Surrogate-model predictions for materials that may not exist.

* monoclinic L-histidine (C₆H₉N₃O₂), Li(H): ML-r²SCAN with HSE06 band edges (remark: further charges may be stable) (0/-) level relative to the valence band maximum 4.23 eV
* monoclinic GaAl₂N₃ (Cc), Fe(Ga): ML-r²SCAN with HSE06 band edges (remark: further charges may be stable) (0/-) level relative to the valence band maximum 3.61 eV
* Mg2Al2O5 (Amm2), Pd on Al's site: ML-r²SCAN with HSE06 band edges (remark: further charges may be stable) (0/-) level relative to the valence band maximum 3.23 eV
* orthorhombic Mg₂ZnSe₂S (Cmc2₁), As(Se): ML-DD-RSH-CAM (remark: further charges may be stable) (0/-) level relative to the valence band maximum 2.06 eV
* cubic Lu₃BiO₆ (Ia-3), Sn(Bi): ML-r²SCAN with HSE06 band edges (remark: further charges may be stable) (0/-) level relative to the valence band maximum 1.98 eV
* tetragonal AgCuCdSiSe₄ (I-4), N(Se): ML-r²SCAN with HSE06 band edges (remark: further charges may be stable) (0/-) level relative to the valence band maximum 0.33 eV
* tetragonal strontium trisulfide (P-42₁m), N(S): ML-HSE (remark: further charges may be stable) (0/-) level relative to the valence band maximum 1.67 eV
* kesterite Cu₂BeSnSe₄, vanadium-for-Sn substitution: ML-HSE (remark: further charges may be stable) (0/-) level relative to the valence band maximum 0.24 eV
* Nd3AlO6 (Cmc21), N on O's site: ML-HSE (remark: further charges may be stable; 4f levels left out) (0/-) level relative to the valence band maximum 2.25 eV
* orthorhombic Na₂MnO₂ (Immm), V(Na): ML-HSE (remark: further charges may be stable) (0/-) level relative to the valence band maximum 0.60 eV
* BaClF (P4/nmm), interstitial F: ML-r²SCAN with HSE06 band edges (remark: further charges may be stable) (0/-) level relative to the valence band maximum 2.12 eV
* wurtz-stannite Cu₂MgSiS₄, N(S): ML-HSE (remark: further charges may be stable) (0/-) level relative to the valence band maximum 0.70 eV
* gittinsite (CaZrSi₂O₇), Fe(Si): ML-r²SCAN with HSE06 band edges (remark: further charges may be stable) (0/-) level relative to the valence band maximum 2.13 eV
* cubic Ga₄As₃P (P-43m), Mg(Ga): ML-r²SCAN with HSE06 band edges (remark: further charges may be stable) (0/-) level relative to the valence band maximum 0.04 eV
* NZP-type SrZr₄(PO₄)₆, Ga(Zr): ML-HSE (remark: further charges may be stable) (0/-) level relative to the valence band maximum 0.78 eV
* double perovskite Ba₂InSbO₆, Si(Sb): ML-r²SCAN with HSE06 band edges (remark: further charges may be stable) (0/-) level relative to the valence band maximum 1.32 eV